{"formula": "Sr8As2AuI11", "sg": "P3221", "case": "(0001) surface", "xc": "ML-r²SCAN+D4", "valence band maximum below the vacuum level [eV]": 5.4}